formula  method  remark  result
orthorhombic Na₃AgO₂(110) deposited on rhombohedral InF₃(01-12)  ML-r²SCAN+rVV10 with HSE06 band edges  -  valence band offset ΔEv (positive if lower in InF₃) 5.67 eV
monoclinic Sc₂Si₂O₇(010) deposited on rhombohedral RbPrSe₂(10-11), lattice match 2  ML-r²SCAN+rVV10 with HSE06 band edges  4f levels left out  valence band offset ΔEv (positive if lower in RbPrSe₂) -2.14 eV
trigonal SnS₂(0001) deposited on SiO₂(101) (P4₁2₁2), lattice match 2  ML-r²SCAN+rVV10 with HSE06 band edges  -  valence band offset ΔEv (positive if lower in SiO₂) 2.38 eV
tetragonal ThOS(001) deposited on rock-salt MgO(100)  ML-r²SCAN+rVV10 with HSE06 band edges  -  valence band offset ΔEv (positive if lower in MgO) -0.36 eV